Task: estimate the ML-r2SCAN+rVV10 result for LaNb7O12 (space group P21/c).
Answer: hole effective mass mp* 2.77 m0

Q: What does ML-r2SCAN+D3 give for melt-quenched amorphous Ge52As27Sb7Se14 (at.%) (remark: a learned potential made the glass)?
A: The per-atom formation energy is -0.01 eV per atom.

Task: estimate the ML-r2SCAN result for melt-quenched amorphous Ta2O5–Bi2O3–TiO2 (52.7 mol% Ta2O5, 29.1 mol% Bi2O3, 18.2 mol% TiO2) (remark: a learned potential made the glass).
Answer: static dielectric constant ε0 23.8

Task: estimate the ML-r2SCAN+rVV10 result for the Fe(110)/SrF2(110) interface (remark: this method failed a lab check).
Answer: work of separation 0.61 J m-2

Task: estimate the ML-r2SCAN result for Hf2GeP2WO14 (space group P-1, #2).
Answer: bulk modulus 79 GPa

Q: What does ML-r2SCAN+U give for LiMn2Cr3O8 (space group R3m, #160)?
A: The bulk modulus is 165 GPa.

Q: What does ML-r2SCAN+rVV10 give for the Pt(111)/OsB2(110) interface (remark: this method failed a lab check)?
A: The work of separation is 4.14 J m-2.

Q: What does an ML model of the study of adsorption in HSE06+D4 (starting from r2SCAN's structures) give for the (001) surface of Ge23SiO48 (space group C2)?
A: The HSE06-D4 adsorption energy of CO is -0.75 eV.